# Learned estimates of DFT results for materials that may not exist (not calculations)

ML-r2SCAN+U run on Sn5W8O22 (P63/m) finished: heat of formation = -1.92 eV atom⁻¹
ML-DFT (r2SCAN) run on ZrTaGa4 (I-4m2) finished: heat of formation = -0.40 eV atom⁻¹
ML-DFT (r2SCAN) run on Hf4Fe2Al5 (P2/m) finished: heat of formation = -0.31 eV atom⁻¹
ML-DFT (r2SCAN) run on Cu3Mo2Fe (Cmmm) finished: heat of formation = 0.19 eV atom⁻¹